Estimated by a model fitted to DFT

RuB2(001) with a PtSi(100) overlayer by surrogate r2SCAN+rVV10 → interfacial work of separation 3.63 J/m^2
FeCo(110) with a Co2MnGe(111) overlayer by surrogate r2SCAN+rVV10 → interfacial work of separation 4.61 J/m^2
Fe3O4(100) with a SrNb4O6(001) overlayer by surrogate r2SCAN+rVV10 → interfacial work of separation 1.99 J/m^2
Mo3B2(201) with a Ta(110) overlayer by surrogate r2SCAN+rVV10 → interfacial work of separation 5.21 J/m^2
DyH2(111) with a Hf3AlN(010) overlayer by surrogate r2SCAN+rVV10 → interfacial work of separation 2.15 J/m^2
SrZn2P2(10-11) with a Co2B(101) overlayer by surrogate r2SCAN+rVV10 (remark: this method failed a lab check: work of separation) → interfacial work of separation 2.06 J/m^2
Pt(100) with a LiZn(110) overlayer by surrogate r2SCAN+rVV10 → interfacial work of separation 4.3 J/m^2
ZnAl2S4(110) with a ScF3(110) overlayer by surrogate r2SCAN+rVV10 → interfacial work of separation 0.74 J/m^2
ilmenite-type CaSnO3(0001) with a BaMg2Sb2(0001) overlayer by surrogate r2SCAN+rVV10 → interfacial work of separation 1.15 J/m^2
SrNb2O6(010) with a Pd(110) overlayer by surrogate r2SCAN+rVV10 (remark: this method failed a lab check: work of separation) → interfacial work of separation 1.25 J/m^2
LaMg2(111) with a TaC(100) overlayer by surrogate r2SCAN+rVV10 → interfacial work of separation 2.09 J/m^2
tetragonal MoO2(001) with an Au(110) overlayer by surrogate r2SCAN+rVV10 → interfacial work of separation 1.46 J/m^2
P63/mmc Hf2S(0001) on Pm-3m Pd3Sn(100) by surrogate r2SCAN+rVV10 → interfacial work of separation 5.07 J/m^2
Sb(0001) with a TaGe2(0001) overlayer by surrogate r2SCAN+rVV10 → interfacial work of separation 1.17 J/m^2
NdOBr(001) with a Mo3B2(110) overlayer by surrogate r2SCAN+rVV10 (remark: this method failed a lab check: work of separation) → interfacial work of separation 0.58 J/m^2
CoB(001) with a PtTe(0001) overlayer by surrogate r2SCAN+rVV10 → interfacial work of separation 1.64 J/m^2